Surrogate-model predictions for real and hypothetical materials:

With ML-r²SCAN+rVV10, we obtain for amorphous Si–Sr–Ti–Ca–O (16.3 at.% Si, 11.7 at.% Sr, 8 at.% Ti, 1.9 at.% Ca and 62.1 at.% O) (remark: a learned potential made the glass) a formation energy of -3.2 eV/atom. Calculations on amorphous TaPdH (atomic ratio Ta:Pd:H = 30:9:61, 2.292 g/cm3) with ML-r²SCAN+rVV10 (remark: a learned potential made the glass) yield a formation energy of -0.1 eV/atom. Calculations on amorphous IrTaAlB (atomic ratio Ir:Ta:Al:B = 60:16:14:10) with ML-DFT-r2SCAN (remark: a learned potential made the glass) yield a formation energy of -0.4 eV/atom. With ML-r²SCAN+rVV10, we obtain for amorphous Nb47Cu28B25 oxide (remark: a learned potential made the glass) a formation energy of -2.5 eV/atom.